Neural-network predictions for materials that may not exist (not simulated directly):

With ML-r2SCAN, we obtain for the gold–rhodium anti-site defect pair in Y3Mg3RhAu2 (No. 189) (charge: 0) a ΔE for site exchange of a nearby atom pair of 0.2 eV.